ML estimates (not calculations).

With ML-r2SCAN meta-GGA, we obtain for amorphous MoCo (atomic ratio Mo:Co = 86:14) (remark: a learned potential made the glass) a formation energy relative to the pure elements of 0.3 eV/atom.